Estimates from a network trained on simulations for real and hypothetical materials (not first-principles results).

* PbY (I4_1/amd, No. 141): ML-r²SCAN bulk modulus K 61 GPa
* Au4VHf (P4/mmm, No. 123): ML-r²SCAN bulk modulus K 153 GPa
* PdIr5Mo2 (Amm2, No. 38): ML-r²SCAN bulk modulus K 334 GPa
* Zn2Ba3As4 (C2/m, No. 12): ML-r2SCAN+rVV10 bulk modulus K 47.8 GPa